trigonal NaCaAlTe2S3 (No. 143) | ML-r2SCAN meta-GGA | ε(0): 13
rhombohedral LiPbF3 (No. 161) | ML-r2SCAN meta-GGA | ε(0): 29
K3Mg2ZnF9 (P-3m1) | ML-r2SCAN meta-GGA | ε(0): 7
orthorhombic RbBa2US5 (No. 71) | ML-r2SCAN and r2SCAN+rVV10 | ε(0): 15
orthorhombic MgHg2Se2S (No. 36) | ML-HSEsol | ε(0): 13
orthorhombic LaCdPSe (No. 42) | ML-r2SCAN and r2SCAN+rVV10 | ε(0): 20
monoclinic YAg3P2S8 (No. 15) | ML-r2SCAN meta-GGA | ε(0): 10
tetragonal KTlCdSiTe4 (No. 121) | ML-HSE06 hybrid DFT | ε(0): 19
hexagonal B5O3N3 (No. 189) | ML-r2SCAN meta-GGA | ε(0): 4.5
triclinic Ag3LiCl8 (No. 1) | ML-PBEsol+U | ε(0): 11
monoclinic Ca2SnIrO6 (No. 14) | ML-r2SCAN meta-GGA | ε(0): 18
monoclinic Mn4Co3Pt3Pb2O18 (No. 14) | ML-r2SCAN+U and HSE06 | ε(0): 20
rhombohedral NaIrF6 (No. 148) | ML-r2SCAN and HSE06 | ε(0): 4.5
triclinic Ca4Hf15V4O44 (No. 1) | ML-r2SCAN meta-GGA | ε(0): 24
Ag3PtRh3O8 (C2/m) | ML-r2SCAN meta-GGA | ε(0): 10
triclinic Y3NbO7 (No. 2) | ML-r2SCANh | ε(0): 36
K3(CCl3)F (R-3c) | ML-r2SCAN meta-GGA | ε(0): 5.3
triclinic Ho2W4O15 (No. 2) | ML-r2SCAN+U+rVV10, with HSE06's ε∞ | ε(0): 10
orthorhombic WO(PO4) (No. 33) | ML-r2SCAN+U, with PBEsol+U's ε∞ | ε(0): 14
In(SeO3)F (P21/c) | ML-r2SCAN and r2SCAN+rVV10 | ε(0): 8
monoclinic FeCaO2 (No. 12) | ML-r2SCAN meta-GGA | ε(0): 15
orthorhombic Tl4VAs3O16 (No. 29) | ML-HSEsol | ε(0): 14
trigonal Sr2Nd2Sc2P2O13 (No. 157) | ML-HSE06 hybrid DFT | ε(0): 18
orthorhombic potassium nitrate (KNO3) (No. 62) | ML-r2SCANh | ε(0): 4.6